# Machine-learning estimates for materials that may not exist (not simulated directly)

Crystal  Symmetry  Method  Estimated energy gap [eV]
C8H10Au2N6O4S  C2/c  ML-HSE  3.40
Li2BeSiTeS3  P1  ML-DD-r2SCANH with spin-orbit coupling  4.10
Th2COS  P3m1  ML-HSE  1.78
scandium digermanate (Sc2Ge2O7)  C2/m  ML-HSE  6.27
Cs8KLa4Tl3Sb8  Cc  ML-HSE  1.32
K2Ba5Mg3H18  R-3m  ML-DD-RSH-CAM with spin-orbit coupling  4.16
NiScAlS4  Cm  ML-HSE  1.90
dibarium silicate (Ba2SiO4)  I4/mmm  ML-HSE  4.64